## LiCsS2 (I-42d), Cs on Li's site, in the growth that favours it most
ML-r2SCAN with HSE06 band edges results
remark: further charges may be stable
formation energy with Fermi level in mid gap: 1.3 eV

## LaTlN2 (Pna21), Mg on Tl's site
an ML model of the study of a defect (r2SCAN, against HSE06's band edges) results
remark: further charges may be stable
defect's formation energy in mid-gap, under the growth that favours it: 1.3 eV

## Ge5 N8 Sr2 (Pmn2_1), substitutional terbium on the strontium site (Tb_Sr), in the growth regime where the defect forms most readily
ML-r2SCAN with HSE06 band edges results
remark: further charges may be stable
formation energy with Fermi level in mid gap: 0.7 eV

## La2 O3 (P2_1/c), oxygen vacancy defect (v_O), in the growth regime where the defect forms most readily
ML-r2SCAN with HSE06 band edges results
remark: further charges may be stable
formation energy with Fermi level in mid gap: -1.8 eV